1. orthorhombic CdSb$_{2}$Se$_{2}$S$_{2}$ (space group Pnma, No. 62), (100)-oriented surface, from the bulk band edges: ML-HSE06 hybrid DFT ionization potential 5.82 eV
2. monoclinic ScRh$_{3}$Sb$_{2}$ (space group C2/m, No. 12): ML-r2SCAN meta-GGA estimated band gap 0.00 eV